Surrogate-model predictions

ML-predicted r2SCAN+rVV10 gives ZrSi (001) with a ThNi2 (0001) overlayer a work of separation of 4.1 J/m².
ML-predicted r2SCAN+rVV10 gives Fddd TiSi2(111) on P42/mnm MgF2(100) (remark: this method failed a lab check: work of separation) a work of separation of 0.3 J/m².
ML-predicted r2SCAN+rVV10 gives Fm-3m Pt(100) on Pnma HfSi(001) a work of separation of 4.9 J/m².
ML-predicted r2SCAN+rVV10 predicts that Pm-3m PrB6(111) on Fd-3m MgAl2O4(111) (remark: this method failed a lab check: work of separation) has a work of separation of 2.1 J/m².
ML-predicted r2SCAN+rVV10 gives RbTmS2 (10-14) with a CdZnTe2 (112) [zincblende (110)] overlayer a work of separation of 0.4 J/m².
ML-predicted r2SCAN+rVV10 predicts that RbHoO2 (0001) with a Fe (100) overlayer (remark: this method failed a lab check: work of separation) has a work of separation of 0.2 J/m².
ML-predicted r2SCAN+rVV10 predicts that Im-3m Na(111) on P63/mmc MoSe2(0001) (remark: this method failed a lab check: work of separation) has a work of separation of 0.7 J/m².
ML-predicted r2SCAN+rVV10 gives AlO2H (100) with an AlB2-type YSi2 (10-10) overlayer (remark: this method failed a lab check: work of separation) a work of separation of 0.3 J/m².
ML-predicted r2SCAN+rVV10 gives I4/mmm VNi3(001) on Fm-3m K2PtCl6(100) (remark: this method failed a lab check: work of separation) a work of separation of 0.7 J/m².
ML-predicted r2SCAN+rVV10 predicts that PdTe (10-10) with a V2AlC (10-10) overlayer has a work of separation of 1.4 J/m².
ML-predicted r2SCAN+rVV10 predicts that HfIr3 (111) with a Cu2GeTe3 (121) overlayer has a work of separation of 2.7 J/m².
ML-predicted r2SCAN+rVV10 predicts that LaGaO3 (100) with a BaB2Se6 (001) overlayer has a work of separation of 0.5 J/m².
ML-predicted r2SCAN+rVV10 predicts that SrBi2Ta2O9 (100) with a Ni (110) overlayer (remark: this method failed a lab check: work of separation) has a work of separation of 1.8 J/m².
ML-predicted r2SCAN+rVV10 predicts that Imm2 Cu2GeTe3(010) on Fm-3m LaMg3(110) has a work of separation of 1.6 J/m².
ML-predicted r2SCAN+rVV10 predicts that CuAu(101) on YF3(111) (β-YF3 structure) (remark: this method failed a lab check: a work of adhesion's change between two substrates) has a work of separation of 0.5 J/m².
ML-predicted r2SCAN+rVV10 gives PrCd (100) with a NbAs (001) overlayer a work of separation of 3.1 J/m².
ML-predicted r2SCAN+rVV10 gives Ag2O (110) with a TiAl3 (101) overlayer (remark: this method failed a lab check: work of separation) a work of separation of 4.6 J/m².
ML-predicted r2SCAN+rVV10 gives Ta (110) with a LaRh2 (110) overlayer a work of separation of 4.4 J/m².
ML-predicted r2SCAN+rVV10 gives Fm-3m Pd(110) on P3121 GeO2(10-11) (remark: this method failed a lab check: work of separation) a work of separation of 1.9 J/m².
ML-predicted r2SCAN+rVV10 gives the interface between Ni (111) and TiAl-terminated Ti3AlN (001) (antiperovskite structure) (remark: this method has passed no lab check, and failed one on pairs that react) a work of separation of 4.2 J/m².
ML-predicted r2SCAN+rVV10 predicts that the interface between AgMg (110) and TiSi-terminated Ti5Si3 (0001) (Mn5Si3 structure) (remark: this method has passed no lab check, and failed one on pairs that react) has a work of separation of 2.1 J/m².
ML-predicted r2SCAN+rVV10 gives CoPt (001) with a TiSi (001) overlayer a work of separation of 4.1 J/m².
ML-predicted r2SCAN+rVV10 gives NdRhO3 (001) with a WC (11-20) overlayer (remark: this method failed a lab check: work of separation) a work of separation of 3.4 J/m².
ML-predicted r2SCAN+rVV10 predicts that TaAs (001) with a Mg (10-11) overlayer has a work of separation of 2.9 J/m².
ML-predicted r2SCAN+rVV10 predicts that TaB2 (10-12) with a RuAl (100) overlayer has a work of separation of 5.1 J/m².
ML-predicted r2SCAN+rVV10 predicts that the interface between Au (111) and SiO2 (101) (α-cristobalite structure) (remark: this method failed a lab check: a work of adhesion's change between two substrates) has a work of separation of 0.3 J/m².
ML-predicted r2SCAN+rVV10 gives Ag (100) with a Zr2Ni (101) overlayer a work of separation of 2.7 J/m².
ML-predicted r2SCAN+rVV10 gives Pbcn V2C(110) on I41/amd Sn(110) a work of separation of 3.7 J/m².
ML-predicted r2SCAN+rVV10 gives TaN (10-10) [P-6m2] with a PtCoO2 (11-20) overlayer a work of separation of 2 J/m².
ML-predicted r2SCAN+rVV10 predicts that BaTe2 (112) with a ScAlN2 (010) [wurtzite (10-10)] overlayer has a work of separation of 1.1 J/m².
ML-predicted r2SCAN+rVV10 predicts that P63/mmc AuSn(10-11) on Pm-3m NdZn(111) has a work of separation of 2.6 J/m².
ML-predicted r2SCAN+rVV10 predicts that RbHoO2 (0001) with an AlN (0001)A overlayer has a work of separation of 0.5 J/m².